Machine-learning estimates, not calculations

ML-estimated HSE06 run on monoclinic hafnium zirconate (HfZrO4) (space group Pc), Y_Hf-V_Zr complex, ordered alloy phase (remark: shallow levels aren't counted) finished: (1-/2-) level relative to the valence band maximum = 1.85 eV
ML-estimated HSE06 run on InGaZnO4 (space group P2/m), Lu on Zn's site next to Te on O's site, an ordered alloy finished: association energy for Fermi energy at mid-gap (energy released on pairing) = 0.1 eV
ML-predicted HSE06 run on monoclinic hafnium(IV) oxide, Ni_Hf-Li_i complex finished: association energy for Ni_Hf^{3-} + Li_i^{1+} → (Ni_Hf–Li_i)^{2-} (energy released on pairing) = 1.74 eV
ML-HSE06 run on α-quartz SiO2 (space group P3221), N on O's site next to interstitial O (remark: shallow levels aren't counted) finished: (1-/3-) level relative to the valence band maximum = 6.1 eV
ML-HSE06 run on cubic yttrium sesquioxide, Be_Y-Cu_i complex (remark: shallow levels aren't counted) finished: (1-/2-) level relative to the valence band maximum = 5.09 eV
ML-predicted HSE06 run on hexagonal lanthanum sesquioxide (space group P-3m1), S_O-V_La complex (remark: shallow levels aren't counted) finished: (5+/3+) level relative to the valence band maximum = 1.3 eV
surrogate HSE06 run on wurtzite gallium mononitride, Ge_Ga-Ga_i complex (remark: shallow levels aren't counted) finished: (2+/0) level relative to the valence band maximum = 2.9 eV
ML-predicted r2SCAN run on 4H-carborundum, silicon-vacancy-assisted migration of silicon-site magnesium, 1- charge state finished: migration barrier = 4.1 eV
ML-predicted r2SCAN run on zircon-type hafnium(IV) silicate, interstitial vanadium diffusion, 5+ charge state finished: migration barrier = 1.19 eV
estimated HSE06 run on wurtzite aluminium nitride (space group P6_3mc), C_Al-Ge_Al complex (remark: shallow levels aren't counted) finished: (2+/1+) level relative to the valence band maximum = 3.46 eV
ML-predicted HSE06 run on wurtzite zinc monoxide, Au_i migration, 3+ charge state finished: migration barrier = 1.4 eV
surrogate HSE06 run on monoclinic gallium sesquioxide, As_Ga-N_O complex finished: association energy for As_Ga^{2+} + N_O^{1+} → (As_Ga–N_O)^{3+} (energy released on pairing) = -0.53 eV